* β-Ga1.25Al0.75O3–β-Ga1.75In0.25O3 heterointerface, (−201) orientation, at the in-plane lattice constant of β-Al0.75In0.5Ga0.75O3: an ML model of a dielectric-dependent hybrid+SOC (remark: this method failed a lab check) hole barrier from the first layer into the second -0.14 eV